GdI₂Cl(001) (space group C2/m) by ML-r2SCAN+rVV10 => ionization potential 7.08 eV
GaSb₀.₆₂₅As₀.₃₇₅/In₀.₅Al₀.₅As₀.₇₅Sb₀.₂₅ heterostructure, pseudomorphic on GaSb(001) by ML-HSE06 + spin-orbit coupling (remark: this method failed a lab check) => hole barrier from the first layer into the second 0.48 eV
CuSiAsTe (space group Amm2) by ML-r2SCAN meta-GGA (remark: without LO-TO splitting) => top optical phonon 416 cm⁻¹
β-Ga₂O₃/β-Ga₀.₇₅Al₁.₂₅O₃ heterostructure, pseudomorphic on β-Al₁.₂₅In₀.₅Ga₀.₂₅O₃(010) by an ML model of a dielectric-dependent hybrid + spin-orbit coupling (remark: this method failed a lab check) => hole barrier from the first layer into the second 0.08 eV
LaCr₃N(110) (space group Pm3̄m) by ML-r2SCAN meta-GGA => surface energy 1.45 J/m²
NTaGe₂ (space group R3̄m) by ML-r2SCAN meta-GGA => shear modulus 69 GPa
Sr₂MgIr (space group R3m) by ML-PBEsol + spin-orbit coupling => resistivity at 300 K 24.8 μΩ cm
film of Ti₀.₇Si₀.₃O₁.₇₁N₀.₁₉ on 4H-SiC by ML-r2SCAN with hybrid band edges (remark: a learned potential made the glass; this method failed a lab check) => electron barrier 0.01 eV
monolayer PtTe2 on Os(0001) by ML-r2SCAN+rVV10 with HSE06 band edges (remark: this method failed a lab check) => electron barrier 1.02 eV
Y6RhGa2 (space group P-62m) by ML-r2SCAN+rVV10 => shear modulus 28.6 GPa
Al2Te2S (space group Imm2), (110) surface by ML-r2SCAN meta-GGA => adsorption energy of CO by r2SCAN -0.64 eV
C10H10CrLa5S (space group C2/m) by ML-HSE06 hybrid DFT => estimated band gap 1.39 eV
LiMg26Se26I (space group F-43m) by ML-DFT (PBEsol) => estimated band gap 2.41 eV
Ge₄CoTe₄ (space group I4/m) by ML-r2SCAN meta-GGA => shear modulus 24.6 GPa
TeO3 (space group P63/m), (10-10) surface by ML-r2SCAN+U => ionization potential 8.89 eV
amorphous 81.1SiO₂·7.4Al₂O₃·6.9Ta₂O₅·4.6MgO by ML-r2SCAN meta-GGA (remark: a learned potential made the glass) => estimated gap with tail states 3.94 eV
a-Ta₂₇Te₂₇Se₁₉S₂₇ by ML-r2SCAN+rVV10 (remark: a learned potential made the glass) => formation energy -0.61 eV/atom
crystalline Sc₃Hf on ZrO₂, with 2 O/nm² at the interface by ML-r2SCAN meta-GGA (remark: a learned potential made the glass) => unrelaxed work of separation 5.01 J/m²
Cu₈Ag (space group Immm) by ML-r2SCAN meta-GGA => shear modulus 50 GPa
CoZr on HfSiO₄ by ML-r2SCAN meta-GGA (remark: a learned potential made the glass) => unrelaxed work of separation 2.26 J/m²
Ga₀.₅Al₀.₅P/GaP₀.₈₇₅As₀.₁₂₅ heterostructure, pseudomorphic on GaP(001) by ML-HSE06 + spin-orbit coupling (remark: this method failed a lab check) => hole barrier from the first layer into the second -0.41 eV
amorphous 35.1Nb₂O₅·36.5TiO₂·18.9WO₃·9.5SiO₂ by ML-r2SCAN+rVV10 (remark: a learned potential made the glass) => Young's modulus 66 GPa
a-Si₁₅Sb₄₄Te₁₈Se₂₃ by ML-r2SCAN+rVV10 (remark: a learned potential made the glass) => Young's modulus 22.2 GPa
monolayer WSe2 on Sc(0001) by ML-r2SCAN+rVV10 with HSE06 band edges (remark: this method failed a lab check) => electron barrier 0.69 eV
amorphous 73.7SnO₂·17Ga₂O₃·9.4MgO by ML-r2SCAN+rVV10 (remark: a learned potential made the glass) => density 6.10 g/cm³
Sc₃PbC (space group Pm3̄m) by ML-r2SCAN+rVV10 => shear modulus 88 GPa
Ga (010) in contact with MgWO₄ (010) by ML-r2SCAN+rVV10 with HSE06 band edges => electron barrier 0.85 eV
Zr₂O₂Te (space group I4/mmm) by ML-r2SCAN meta-GGA => energy of formation -2.63 eV per atom
NiTcGaH₂(010) (space group Cmcm) by ML-r2SCAN meta-GGA => work function 4.19 eV
In0.6875Ga0.3125As/In0.25Ga0.75Sb on In0.25Al0.75As(001) by ML-HSE06 + spin-orbit coupling (remark: this method failed a lab check) => hole barrier from the first layer into the second -0.94 eV
Mn₃Al₂O₆(0001) (space group P3̄1c) by ML-r2SCAN meta-GGA => ionization potential 3.68 eV
MgAg4Au (space group C2/m) by ML-r2SCAN meta-GGA => bulk modulus 100 GPa